Machine-learned estimates follow: all values approximate what the named method would give, and none is a calculation or measurement. Some random noise has been added.

With the ML-predicted r2SCAN functional, the bulk-to-interface transfer energy (dopant energy at the best interface site minus that in the semiconductor) for the Tl (hcp)/Ge(111) heterointerface hosting an interstitial vanadium atom (remark: an idealized interface) works out to -1.4 eV.
In ML-predicted r2SCAN, the work of separation after relaxation associated with La(001) in contact with Hf-ended orthorhombic perovskite-type SrHfO3(101) across an interface containing F at 7.5 atoms per nm² (remark: not checked against measurements) is about 1.6 J/m2.
Checked the ML-predicted HSE06 binding energy (separated minus paired, all defects neutral) for bulk 2H-MoS2 with Cr substituting for Mo sitting right next to an extra Ag atom between lattice sites and got 1.2 eV.
For an interface holding 2.3e14 atoms/cm² of F between Pd(001) and baddeleyite-type HfO2(-111) (remark: this method failed a lab check: a work of adhesion's change between two substrates), we find the ML-predicted r2SCAN+rVV10 work of separation after relaxation to be 1.5 J/m².
The ML-predicted HSE06 number for the trapping energy (energy released when the neutral cluster binds one more neutral interstitial) of the defect in Si made by adding Hf at an interstitial site to a vacant site bordered by three As in substitutional positions is 2.36 eV.
The ML-predicted HSE06 data give the attachment energy (one extra neutral interstitial joining a neutral cluster, positive if bound) for the dopant-decorated vacancy Sb4V in Si (Fd-3m) with an interstitial Au atom attached as 2.3 eV.
ML-predicted HSE06 sequential binding energy (energy with which the preformed neutral cluster holds one further neutral interstitial) for a vacant site bordered by one C in substitutional positions in Ge with a single Zr interstitial attached: 4.2 eV.
Based on ML-predicted r2SCAN+rVV10, the relaxed work of adhesion for Au(001) deposited over Cl at 5.0 atoms per nm² on Al-ended Nb2AlC(0001) (211 MAX structure) (remark: this method has passed no lab check, and failed one on pairs that react) is estimated at 1.5 J/m2.
According to ML-predicted r2SCAN, the dopant segregation energy for one Li atom in an interstitial position where amorphous Ba0.8La0.2O1.1 meets Si(001) (remark: an idealized interface; a learned potential made the glass) equals about -0.4 eV.
Going by ML-predicted HSE06, the pair binding strength (energy by which the neutral pair lies below its separate neutral constituents) for the O vacancy and the Bi-on-In substitution in adjacent positions in the bixbyite In2O3 lattice should be 1.1 eV.
